Estimated by a model fitted to DFT

Q: What does estimated r2SCAN+rVV10 give for FeCo(110)/ZnCr2O4(100) (remark: this method failed a lab check: work of separation)?
A: The work of interfacial separation is 2.33 J m-2.

Task: estimate the estimated r2SCAN+rVV10 result for I4/mmm VNi3(112) on I41md NbAs(101).
Answer: work of interfacial separation 3.65 J m-2

Task: estimate the estimated r2SCAN+rVV10 result for P63/mmc Co(10-11) on Fm-3m ZrN(100).
Answer: work of interfacial separation 2.79 J m-2

Task: estimate the estimated r2SCAN+rVV10 result for TbZn(110)/FeBO3(0001) (remark: this method failed a lab check: work of separation).
Answer: work of interfacial separation 2.72 J m-2

Q: What does estimated r2SCAN+rVV10 give for Ga(100)/ZnCl2(100) (remark: this method failed a lab check: work of separation)?
A: The work of interfacial separation is 0.62 J m-2.

Q: What does estimated r2SCAN+rVV10 give for NiB(010)/FeSe2(101) (remark: this method failed a lab check: work of separation)?
A: The work of interfacial separation is 1.31 J m-2.

Q: What does estimated r2SCAN+rVV10 give for LaInO3(100) with an Al(001) overlayer (remark: this method failed a lab check: a work of adhesion's change between two substrates)?
A: The work of separation (WoS) is 1.87 J m-2.

Task: estimate the estimated r2SCAN+rVV10 result for P63/mcm Hf5Ge3(10-10) on Pmc21 AlGaN2(100) [wurtzite (11-20)] (remark: this method failed a lab check: work of separation).
Answer: work of interfacial separation 3.21 J m-2

Task: estimate the estimated r2SCAN+rVV10 result for Hf(10-10)/MgNb2O6(110) (remark: this method failed a lab check: work of separation).
Answer: work of interfacial separation 3.09 J m-2

Q: What does estimated r2SCAN+rVV10 give for ZnSe(111)A/GaP(111)A?
A: The work of interfacial separation is 1.03 J m-2.

Q: What does estimated r2SCAN+rVV10 give for Im-3m Fe(110) on P-4m2 AlGaAs2(100) [zincblende (110)] (remark: this method failed a lab check: work of separation)?
A: The work of interfacial separation is 2.45 J m-2.

Task: estimate the estimated r2SCAN+rVV10 result for MnIr(110)/CoSi2(110).
Answer: work of interfacial separation 4.54 J m-2

Q: What does estimated r2SCAN+rVV10 give for Rb2HgO2(001)/BaZrN2(001)?
A: The work of interfacial separation is 1.13 J m-2.

Q: What does estimated r2SCAN+rVV10 give for Ca(111)/PdCoO2(0001)?
A: The work of interfacial separation is 5.23 J m-2.

Task: estimate the estimated r2SCAN+rVV10 result for Ac(111)/Li2ZrF6(10-10) (remark: this method failed a lab check: work of separation).
Answer: work of interfacial separation 0.33 J m-2

Task: estimate the estimated r2SCAN+rVV10 result for Pt(110)/Mo2C(101).
Answer: work of interfacial separation 5.08 J m-2

Task: estimate the estimated r2SCAN+rVV10 result for Mo2N(101)/LiPd(0001).
Answer: work of interfacial separation 4.01 J m-2

Task: estimate the estimated r2SCAN+rVV10 result for Si(111)/CaSO4(001).
Answer: work of interfacial separation 0.67 J m-2

Task: estimate the estimated r2SCAN+rVV10 result for Im-3m W(110) on Pmna PdP2O6(010) (remark: this method failed a lab check: work of separation).
Answer: work of interfacial separation 1.41 J m-2

Task: estimate the estimated r2SCAN+rVV10 result for Pnnm Pd2B(101) on R-3m Ca2PI(10-14) (remark: this method failed a lab check: work of separation).
Answer: work of interfacial separation 1.31 J m-2

Task: estimate the estimated r2SCAN+rVV10 result for R-3m Bi(01-12) on F-43m ZnTe(110) (remark: this method failed a lab check: work of separation).
Answer: work of interfacial separation 0.29 J m-2

Task: estimate the estimated r2SCAN+rVV10 result for Ti3InN(100)/Al(100).
Answer: work of interfacial separation 2.54 J m-2

Q: What does estimated r2SCAN+rVV10 give for α-W(110)/Ta2N(10-10)?
A: The work of interfacial separation is 4.49 J m-2.

Q: What does estimated r2SCAN+rVV10 give for Ta2Ni(110)/BaCu2Se2(001) (remark: this method failed a lab check: work of separation)?
A: The work of interfacial separation is 3.75 J m-2.

Task: estimate the estimated r2SCAN+rVV10 result for Ni2Si(210) with a Sc(0001) overlayer (remark: this method has passed no lab check, and failed one on pairs that react).
Answer: work of separation (WoS) 3.74 J m-2

Q: What does estimated r2SCAN+rVV10 give for ScNiSb(110)/CuInSe2(110)?
A: The work of interfacial separation is 1.75 J m-2.

Task: estimate the estimated r2SCAN+rVV10 result for Mo(110)/Nb2GaC(0001).
Answer: work of interfacial separation 5.27 J m-2

Task: estimate the estimated r2SCAN+rVV10 result for tetragonal ZrO2(100)/SrZnF4(001).
Answer: work of interfacial separation 1.4 J m-2

Task: estimate the estimated r2SCAN+rVV10 result for Ca4As2O(103)/CdTe(110).
Answer: work of interfacial separation 0.82 J m-2

Task: estimate the estimated r2SCAN+rVV10 result for Cr3Si(110)/SrPd2(110).
Answer: work of interfacial separation 3.38 J m-2

Q: What does estimated r2SCAN+rVV10 give for HfSi2(001)/ZrTe(10-11)?
A: The work of interfacial separation is 2.37 J m-2.

Task: estimate the estimated r2SCAN+rVV10 result for Mo3B2(110)/ZnCN2(110) (remark: this method failed a lab check: work of separation).
Answer: work of interfacial separation 1.5 J m-2